ML-r2SCAN+rVV10 predicts that a (001)-oriented BaCeCl5 surface in C2/c has an ionization energy of 5.19 eV.
ML-PBEsol gives the (001) surface of BaAl2HfO6 in C2 an ionization energy of 4.16 eV.
ML-r2SCAN predicts that a (131)-oriented Li3Zn2SbO6 surface in C2/m has an ionization energy of 5.79 eV.
ML-r2SCAN gives the (010) surface of PbSn2ZrO7 in Imma an ionization energy of 6.02 eV.